This document contains no calculations or measurements, only machine-learned estimates of what each named method would give. Some random noise has been added.

For a system consisting of a gold–scandium defect pair (Au$_\text{Si}$–Sc$_\text{Ge}$) in zinc-blende Si$_{0.5}$Ge$_{0.5}$ (F-43m, no. 216, ordered alloy phase), the ML-predicted HSE06 hybrid DFT binding energy E$_{b}$ (neutral pair from neutral constituents, > 0 is attractive) is 1.3 eV.
ML-predicted r2SCAN meta-GGA predicts the bulk-to-interface segregation energy for a single B interstitial at an interface site in the a-Tm0.7Al0.3O0.91N0.39/SiGe3(001) stack (remark: an idealized interface; a learned potential made the glass) to be -3.4 eV.
Estimated bulk-to-interface transfer energy (dopant energy at the best interface site minus that in the semiconductor) for a single Be atom replacing Si at the interface of Si(100) with an overlayer of Rh2Sb (remark: an idealized interface) (ML-predicted r2SCAN meta-GGA): -1.4 eV.
What does ML-predicted r2SCAN meta-GGA give for the interface segregation energy of the Te_Si substitutional defect at the Si(100) face beneath a layer of CaPb3 (remark: an idealized interface)? -2.2 eV.
For the RuAl(110)-on-Hf-terminated SrHfO3(101) interface carrying 8.3e14 atoms/cm² of S (remark: this method failed a lab check: a work of adhesion's change between two substrates), the relaxed film-substrate work of separation expected from ML-predicted r2SCAN+rVV10 is 0.4 J m-2.
The ML-predicted r2SCAN+rVV10 result for the relaxed adhesion energy (work per area to split the interface, minimized over which surface keeps the impurity) of a film of Nb(110) on Ti2N(111) with N at an areal density of 9.3 nm^-2 at the interface (remark: this method has passed no lab check, and failed one on pairs that react) is 3.3 J m-2.
